A fitted model's guesses for materials that may not exist (not first-principles results)

formula & theory & interfacial energy σ [J/m2] \\
\hline
Zr6FeAl2 on GaAs(110) & ML-DFT (r2SCAN) & -0.43 \\
Zr on 6H-SiC(0001) & ML-DFT (r2SCAN) & -0.41 \\
TiCu$_2$Al on In$_2$AsP(001) & ML-DFT (r2SCAN) & 0.62 \\
ScNi$_2$Ga on ZnO(0001) & ML-DFT (r2SCAN) & -3.10 \\